ML-r²SCAN with HSE06 band edges gives Cu_{Zn} in Cu2 Ge1 O4 Zn1 in I-4 (in the growth that favours it most) (remark: further charges may be stable) a defect formation energy E^f for a mid-gap Fermi level of 0.27 eV.